| Compound | Space group | Case | Theory | Result |
|---|---|---|---|---|
| Li3Hg2Ga3Te8 | P-4 | - | ML-DFT (r2SCAN) | κL (avg., isotopically pure, 300 K, r2SCAN-BTE) 1.26 W m-1 K-1 |
| HoGa2Te4Cl | P4/mmm, No. 123 | T = 300 K | ML-DFT (r2SCAN) | isotopically pure lattice thermal conductivity 1.71 W m-1 K-1 |